an ML model of the study of a defect (r²SCAN, against HSE06's band edges) gives Ge_P in aluminum phosphide (F-43m, cubic) (remark: further charges may be stable) a defect formation energy at mid-gap under the most favorable growth conditions of 1.2 eV.

ML-r²SCAN with HSE06 band edges gives H_i in SnAs3 (Pnnm, orthorhombic) (under the most favorable growth conditions for the defect) (remark: further charges may be stable) a defect formation energy with EF halfway between the VBM and CBM of 1.3 eV.

ML-r²SCAN with HSE06 band edges gives B_C in CSiO4 (I41md, tetragonal) (under the most favorable growth conditions for the defect) (remark: further charges may be stable) a defect formation energy with EF halfway between the VBM and CBM of 0.0 eV.

ML-r²SCAN+rVV10 with HSE06 band edges predicts that Si_i in Si3S4 (I-4, tetragonal) (under the most favorable growth conditions for the defect) (remark: further charges may be stable) has a defect formation energy with EF halfway between the VBM and CBM of 2.0 eV.